Estimates, from a fitted model

# ML-estimated melting temperature [kelvins]; ML-estimated bulk modulus B [gigapascals]; ML-estimated highest zone-center phonon frequency [THz]; ML-estimated thermal conductivity [W/mK]
Lu3Fe5S12, 1452, 65, 11.3, 3.06
RbEr2Se2I3, 1253, 21, 5.74, 0.78
Hf2IrSe, 2257, 160, 6.58, 7.7
TeMo2O6, 951, 50, 26.8, 2.75
K2NiSi5O12, 1464, 54, 35.5, 2.40
Te3Pt4Pb, 1308, 80, 5.68, 20.1
AlH12N3O3F6, 435, 25, 91.4, 1.67
strontium hexafluorogermanate (SrGeF6), 888, 30, 19.3, 2.54
Rb3SmI6, 895, 10, 4.24, 0.496
As0.9P0.1Cl3 (space group P212121), 259, 7.5, 14.0, 0.82
RhCBr4, 447, 10, 29.8, 1.86
Al8Ta3, 1982, 140, 11.1, 12.9
TiIn, 1633, 100, 7.14, 29.7
Os0.85Rh0.15 (space group P63/mmc), 2946, 380, 6.91, 86
NaCoCl3, 683, 22, 9.52, 1.33
Cd2Ge (space group Fm-3m), 719, 59, 4.15, 17.6
CaOs2, 2178, 190, 8.40, 14.4
GaGeRu, 1339, 150, 9.01, 9.4
Rb3CeF6, 1191, 30, 11.6, 1.12
MgAl2, 984, 62, 8.79, 149
AlBiF6, 904, 20, 18.8, 1.70
RbPt2F9, 637, 23, 19.1, 1.40
KCl0.41Br0.59 (space group Fm-3m), 974, 17, 4.45, 3.05
AuI3, 504, 13, 5.49, 0.71
Ti2CO4, 1711, 140, 32.2, 3.79
Ca0.32Sr0.68F2 (space group Fm-3m), 1600, 72, 10.8, 3.75
Ir0.67Y0.2Se1.8, 1621, 110, 7.79, 2.57
Al5Ge3, 835, 71, 9.49, 25.9
BaBiO2(IO3), 1236, 46, 21.5, 0.93
MnGe2, 1030, 90, 7.74, 10.6
Na8PbO6, 1230, 57, 14.1, 3.50
Rh2B (space group I4/mcm), 1616, 250, 15.0, 20.1